Surrogate-model predictions

- cubic TmMg(100)/CrB-type TaB(111) junction: surrogate r2SCAN+rVV10 work of separation 3.4 J/m²